{"compound": "amorphous Si10S76Se14", "method": "ML-r2SCAN+D3", "remark": "a learned potential made the glass", "formation energy [eV/atom]": -0.12}
{"compound": "CoFeSi (0001) surface", "space_group": "P-3m1", "method": "ML-r2SCAN", "surface energy [J/m2]": 1.99}